Rough figures, taken from calculations and perturbed at random.

If approximate HSE06 + spin-orbit coupling is used for the InSb₀.₀₆₂₅As₀.₉₃₇₅/GaSb heterojunction, coherently strained to (001)-oriented GaSb, the resulting electron barrier from the first layer into the second is 1.02 eV.
Estimated electron barrier from the first layer into the second for Al0.5625Ga0.4375As/Al0.9375Ga0.0625As on GaAs0.9375Sb0.0625(001) (approximate HSE06 + spin-orbit coupling): about -0.53 eV.
The approximate HSE06 + spin-orbit coupling result for the electron barrier from the first layer into the second of the Ga₀.₅Al₀.₅Sb/Hg₀.₅Zn₀.₅Se₀.₃₁₂₅Te₀.₆₈₇₅ heterojunction, coherently strained to (110)-oriented GaSb (remark: this method failed a lab check: barrier for electrons) is about -0.64 eV.
What does approximate HSE06 + spin-orbit coupling give for the electron barrier from the first layer into the second of Al0.3125Ga0.6875N/Al0.625Ga0.375N on Al0.625Ga0.375N(10−10)? about 0.18 eV.
Approximate HSE06 + spin-orbit coupling electron barrier from the first layer into the second for the Ga₀.₂₅In₀.₇₅As/GaSb₀.₆₂₅As₀.₃₇₅ heterojunction, coherently strained to (001)-oriented InP: 0.8 eV.
The value we adopt for the approximate HSE06 + spin-orbit coupling electron barrier from the first layer into the second of the Ga₀.₃₁₂₅In₀.₆₈₇₅P/Ga₀.₁₈₇₅Al₀.₈₁₂₅As heterojunction, coherently strained to (001)-oriented GaAs is 0.26 eV.
For In0.25Ga0.75As0.625Sb0.375/GaAs0.625Sb0.375 on InP(001), we find the approximate HSE06 + spin-orbit coupling electron barrier from the first layer into the second to be 0.04 eV.
The electron barrier from the first layer into the second for MgSe0.75Te0.25/Zn0.9375Cd0.0625Te on ZnTe(001), according to approximate HSE06 + spin-orbit coupling, is about 0.5 eV.
Our approximate HSE06 + spin-orbit coupling estimate of the electron barrier from the first layer into the second for InAs/CdSe on InAs(110) (remark: this method failed a lab check: barrier for electrons) is 0.39 eV.
Evaluating the electron barrier from the first layer into the second for In0.8125Ga0.1875As0.6875P0.3125/InP on InP(001) with approximate HSE06 + spin-orbit coupling gives about 0.21 eV.
